Rough figures, taken from calculations and perturbed at random

Calculations on a nearest-neighbor pair of W substituting for Hf and a La_Hf substitution in Hf0.5Zr0.5O2 in hafnia's polar orthorhombic form, with Hf and Zr in alternate (001) planes with approximate HSE06 yield a -1/-2 charge-state transition energy above the VBM of 4.82 eV. With approximate HSE06, we obtain for an empty O lattice site and substitutional Cl on the O site on neighbouring sites in sapphire (Al2O3) a pair binding energy for a Fermi level at the valence band's top of -0.36 eV.